Estimates for ideal, clean interfaces

Compound & Theory & Remark & Work of separation [J/m^2] \\
\hline
interface between In (101) and O-terminated PtCoO$_2$ (01$\bar{1}$1) & estimated r2SCAN+rVV10 & this method has passed no lab check, and failed one on pairs that react & 2.06 \\
HfRu (110) grown on Sr$_3$Ti$_2$O$_7$ (001) & estimated r2SCAN+rVV10 & this method failed a lab check: work of separation & 1.32 \\
Ca (110) grown on AlF$_3$ (10$\bar{1}$4) & estimated r2SCAN+rVV10 & this method failed a lab check: work of separation & 0.95 \\
Pm-3m CoGa(110) on Cmcm ScSi(010) & estimated r2SCAN+rVV10 & - & 2.55 \\
CoSn (10$\bar{1}$0) grown on SiTe$_2$ (10$\bar{1}$0) & estimated r2SCAN+rVV10 & - & 1.36 \\
AgAlTe$_2$ (110) grown on CuSbS$_2$ (100) & estimated r2SCAN+rVV10 & - & 0.4 \\
PbO (100) grown on MgPdF$_6$ (01$\bar{1}$2) & estimated r2SCAN+rVV10 & - & 0.61 \\
Ba$_2$Bi$_2$O$_5$ (100) grown on RbNdO$_2$ (0001) & estimated r2SCAN+rVV10 & - & 0.44 \\